Learned estimates of DFT results for materials that may not exist (not first-principles results).

crystal & symmetry & system & method & remark & result \\
\hline
(101̄4)-oriented BaMn(SO₄)₂ surface & #148 & - & ML-r2SCAN+U & - & ESS − EV (filled surface states) 0.26 eV \\
Sc₄NiPt intermetallic & #97 & - & ML-r²SCAN & - & Fermi velocity vF (rms) 1.9 ×10⁵ m/s \\
potassium sodium gallium arsenide K₂NaGaAs₂ & #72 & 300 K & ML-r2SCAN+rVV10 & - & 90% quantile of the κL-weighted phonon frequency distribution 119 1/cm \\
cesium calcium zinc phosphide CsCaZn₄P₇ & #14 & - & ML-HSE & - & predicted band gap in the presence of spin-orbit coupling 1.5 eV \\
NaNi₂Te₂O₁₀H₃ & #12 & - & ML-r2SCAN+U shifted to the HSE06 gap & - & direct contribution to the absorption coefficient at 589 nm 0 per μm \\
K6LiHg4P3F22 & Im-3m & - & ML-r²SCAN & - & n-type DOS effective mass 1.3 mₑ \\
molybdenum aluminum germanide Mo₅AlGe₂ & #140 & - & ML-r²SCAN & - & volume per atom 15 A^3/atom \\
Hf₁₈Zr₃N₂O₄₅ & #2 & O-on-N antisite (O_N) & ML-DD-RSH-CAM & further charges may be stable & transition level ε(0/+) measured down from the CBM 3.2 eV \\
Co(0001) on CaMoO4(112) (scheelite structure) & - & - & ML-r2SCAN+rVV10 & this method failed a lab check & metal–substrate work of adhesion Wa (not exceeding 2σ_metal) 0.9 J/m² \\
Y₃Pd₄Zn₄ intermetallic & #71 & - & ML-r²SCAN & - & mass density 7.7 g cm⁻³ \\
PdIn5S8 & Cm & - & ML-r²SCAN & - & largest gap in the phonon spectrum 13 1/cm \\
calcium iridium silicide CaIrSi₆ & #123 & - & ML-r²SCAN & - & interband contribution to ε2 at 1.5 eV 23 \\
C₁₄H₁₃N₃O₃ & #9 & - & ML-r²SCAN & - & r²SCAN bandgap excluding SOC 2.3 eV \\
Zr2FeSn2Rh14 & R3m & - & ML-r²SCAN & - & mean ε2 over 800–2500 nm (interband only, no Drude term) 65 \\
nickel germanate (Ni₂GeO₄) & #74 & neutral O vacancy defect (Vac_O) & ML-r2SCAN+U & - & change in total cell magnetization due to one vacancy 0.00 μ_B \\
Cu2CdSiTe4 & I-42m & at 300 K & ML-r2SCAN+rVV10 & - & four-phonon share of heat-carrying phonon scattering in per cent 17 \\